ML-r²SCAN predicts that Tl4Ti3S14 (C2/c) has an electronic contribution to the dielectric constant from r2SCAN of 7.61.
ML-r²SCAN predicts that CaSnO3 (R3c, rhombohedral) has an electronic contribution to the dielectric constant from r2SCAN of 3.88.
ML-r²SCAN and r²SCAN+rVV10 predicts that BaAg2SiSe2O2 (C2, monoclinic) has an ε∞ of 5.24.
ML-HSE gives ScAlF6 (P312, trigonal) an ε∞ of 2.02.
ML-HSE predicts that Li2MgW2O8 (Cm, monoclinic) has an ε∞ of 3.48.
ML-r²SCAN predicts that Cd5Te4S (Imm2, orthorhombic) has an electronic contribution to the dielectric constant from r2SCAN of 7.22.
ML-r²SCAN gives FrTaN2 (I-42d, tetragonal) an electronic contribution to the dielectric constant from r2SCAN of 5.64.
ML-r²SCAN predicts that BaSr3Sb4Te8F4 (P1, triclinic) has an electronic contribution to the dielectric constant from r2SCAN of 12.8.